Approximate values from a learned model for known or invented materials (not simulated directly).

ML-r2SCAN+rVV10 gives a-Zr$_{56}$N$_{35}$O$_{9}$ (mass density 2.537 g cm⁻³) (remark: a learned potential made the glass) a formation energy per atom (E$_{form}$) of -1.7 eV atom⁻¹.
an ML model of the study of adsorption in HSE06 (starting from r2SCAN+rVV10's structures) predicts that the (201) surface of Ta2C (Pbcn) has a HSE06-calculated sulfur adsorption energy ΔE_S of -3.5 eV.